Surrogate-model predictions

corundum (Al2O3), substitutional magnesium on the aluminum sublattice next to magnesium in place of one aluminum atom | ML-HSE06 | binding energy for all-neutral constituents: 0.46 eV
4H-SiC, nearest-neighbor pair of Sc on the C site and Be substituting for Si | ML-HSE06 (remark: shallow levels aren't counted) | ε(+2/+1) referenced to the valence band edge: 0.33 eV
ZrO2 [P21/c], Al_Zr bound to a nearest-neighbour Zr vacancy in the -5 charge state, monoclinic | ML-estimated r2SCAN | long-range migration barrier: 2.31 eV
monoclinic HfO2, La at a Hf site next to interstitial Cr | ML-estimated HSE06 (remark: shallow levels aren't counted) | location of ε(+1/0) above the valence band edge: 3.02 eV
wurtzite GaN, substitutional Li on the Ga site adjacent to N at an interstitial site | surrogate HSE06 | complex binding energy for total charge +1: 3.47 eV
diamond cubic Si [Fd-3m], nearest-neighbor pair of O on the Si site and B on the Si site | ML-HSE06 | charge-neutral pair binding energy: 1.43 eV
HfZrO4 [Pc], Ge atom occupying a Zr site next to Ta in place of one Hf atom, an ordered alloy | ML-estimated HSE06 (remark: shallow levels aren't counted) | thermodynamic charge transition level (-3/-5) from the valence band: 5.37 eV
alpha-quartz SiO2 [P3221], substitutional Be on the Si sublattice beside B in place of one Si atom | estimated HSE06 (remark: shallow levels aren't counted) | transition level for -1/-2 relative to the VBM: 3.55 eV
C [Fd-3m], Br on C's site next to Ge on C's site | ML-HSE06 | charge-neutral pair binding energy: -0.04 eV
wurtzite AlN, O_N substitution paired with a potassium atom at an interstitial site | ML-predicted HSE06 | charge-neutral pair binding energy: 2.05 eV
tetragonal SrTiO3 [I4/mcm], substitutional Ag on the Ti sublattice paired with substitutional F on the O sublattice | estimated HSE06 (remark: shallow levels aren't counted) | ε(+2/+1) above the valence band maximum: 0.35 eV
β-Ga2O3, Sr on Ga's site next to Ti on Ga's site | ML-HSE06 | binding energy at E_F = the host's own trapped hole's level: 0.05 eV